Within ML-r2SCAN with HSE06 band edges, a film of VP on InAlAs2 (110) (remark: this method failed a lab check) is found to have a barrier height Φ_Bn of 0.5 eV.

Within ML-r2SCAN with HSE06 band edges, Hf3Si2 on α-Ga2O3(0001) (remark: this method failed a lab check) is found to have a barrier height Φ_Bn of 0.0 eV.

a film of YIn3 on Si (111) was studied in ML-r2SCAN with HSE06 band edges (remark: this method failed a lab check), where its barrier height Φ_Bn equals 0.3 eV.

Within ML-r2SCAN with HSE06 band edges, TiPdGe on InGaP2(110) (remark: this method failed a lab check) is found to have a barrier height Φ_Bn of 0.8 eV.

a film of PtTe on Ge (111) was studied in ML-r2SCAN with HSE06 band edges (remark: this method failed a lab check), where its barrier height Φ_Bn equals 0.7 eV.

Within ML-r2SCAN with HSE06 band edges, a film of Hf5Ga3 on Si (111) (remark: this method failed a lab check) is found to have a barrier height Φ_Bn of 0.4 eV.

a film of Er3Si5 on α-Ga2O3 (0001) was studied in ML-r2SCAN with HSE06 band edges (remark: this method failed a lab check; 4f levels left out), where its barrier height Φ_Bn equals 0.0 eV.

Within ML-r2SCAN with HSE06 band edges, a film of Ga on 4H-SiC (0001) (remark: this method failed a lab check) is found to have a barrier height Φ_Bn of 1.3 eV.